ML-r2SCAN meta-GGA gives Ge(SeO4)2 [C2/c] a m_e* along c of 0.54 m_e. ML-r²SCAN+rVV10 predicts that Ca₄TeSe₃ [R3m] has a m_e* along c of 0.51 m_e.